Estimates, from a fitted model

# ML-estimated band gap [electron-volts]; ML-estimated modulus of elasticity [gigapascals]; ML-estimated bulk modulus [GPa]; ML-estimated Hill shear modulus [GPa]
FeH9Zn3N6 = 2.97 64 52 24
NaYTe4S2O8 = 2.67 41 32 17
In0.8Ga0.2P = 1.62 90 71 37
Ge10H4S4N4 = 2.26 47 29 19
Na32Ir6S21 = 1.37 44 34 17
Ca3SiS5 = 3.61 65 51 26
TaOBr = 1.52 90 48 34
Ba3Ge4Li6Nd6S23 = 2.98 67 47 27
AgSmBaGeS4 = 2.18 63 51 26
NdSiFeO5 = 2.58 170 150 66
MgY0.2Bi1.8O6 = 2.03 160 140 62
In0.16Sb0.887Ga0.84As0.113 = 0.57 77 57 31
In0.9Ga0.1N = 1.12 150 130 61
CsNbHgSe3 = 1.52 28 19 11
FeBr0.3Cl2.7O9 = 3.03 32 23 13
Sn2Si0.94Ge0.06S4 = 2.18 35 22 14
BaAgF3 = 4.38 46 57 18
C7H8AuON2 = 2.58 17 13 6.5
Ca2Eu2(SeO5)3 = 3.10 90 77 34
CdS0.9Se0.1 = 2.27 48 60 18
Ba4Al4GeSe12 = 2.53 44 32 17
CeCa6MnP7O22 = 3.65 100 90 41
ZrAg2S3 = 1.53 50 55 19
FeIr2Se4 = 0.56 100 90 39
DyFe0.12As0.88O3 = 2.45 110 110 43
Si0.75GeC0.25 [F-43m] = 0.95 170 100 72
Co0.94Ni0.06Cl2 = 3.73 31 26 12
Hf0.99Fe0.01S2 [P-3m1, No. 164] = 1.99 66 38 27
Rb2Te0.7Se0.3I6 = 1.38 16 14 6.2
KHSe = 3.71 17 14 6.7
Cu4Mg(GeSe3)2 = 1.18 65 64 25
Cs3SrMnN3 [R-3, No. 148] = 0.78 29 23 11